Every entry in this file is a machine-learned estimate of what the listed functional would return, not a calculated or measured result. Some random noise has been added.

Property: defect-defect binding energy; system: a complex of the P-on-Si substitution and Pd at an interstitial site at nearest-neighbour separation in Si (remark: all defects neutral); surrogate HSE06 value: 0.6 eV.
The surrogate HSE06 prediction for the defect-defect binding energy of Si with one Co atom in an interstitial position sitting right next to a single F atom replacing Si (remark: all defects neutral) is 2.7 eV.
Method: surrogate HSE06; property: interstitial binding energy (relative to the existing neutral cluster and a distant neutral interstitial, positive if bound); structure: germanium containing the Fe_i defect attached to a vacancy whose nearest neighbours include three As; value: 3.1 eV.
For the defect in Ge made by adding the Hf_i defect to a vacancy decorated with four Zn on adjacent substitutional sites, we find the surrogate HSE06 neutral-interstitial binding energy to be about 2.1 eV.
Using surrogate HSE06, we find that the complex binding energy (sum of the two neutral formation energies minus that of the neutral pair) for interstitial Au adjacent to an interstitial B atom in SiGe is about 1.69 eV.
The entry for one Ag atom in an interstitial position in the first coordination shell of one Hf atom in an interstitial position in SiGe (F-43m) records the surrogate HSE06 neutral-state binding energy as 0.97 eV.
For the trap binding energy (last interstitial only, all species neutral, positive if trapped) for the defect in Ge (Fd-3m) made by adding an extra Fe atom between lattice sites to a complex of one vacancy and one Si on adjoining lattice sites, the surrogate HSE06 value is about 3.64 eV.
The short answer is that the surrogate HSE06 neutral-state binding energy for Pd at a site normally held by Ge immediately neighbouring the Re-on-Ge substitution in SiGe is 0.1 eV.
For interstitial Cr as a nearest neighbour of Sr occupying one Ge site in Ge, the surrogate HSE06 pair binding energy (energy of the isolated neutral defects minus that of the neutral pair) is 2.3 eV.
